Estimated by a model fitted to DFT

- Im-3m Na(100) on F-43m InP(100): estimated r2SCAN+rVV10 (remark: this method failed a lab check: work of separation) work of separation W_sep 1.68 J/m2
- orthorhombic Ni3B(011)/t-ZrO2(001) junction: estimated r2SCAN+rVV10 (remark: this method failed a lab check: work of separation) work of separation W_sep 1.71 J/m2
- α-Ga(100)/tetragonal MoSi2(001) junction: estimated r2SCAN+rVV10 work of separation W_sep 1.78 J/m2
- hexagonal MoTe2(0001)/rhombohedral SbI3(0001) junction: estimated r2SCAN+rVV10 work of separation W_sep 0.22 J/m2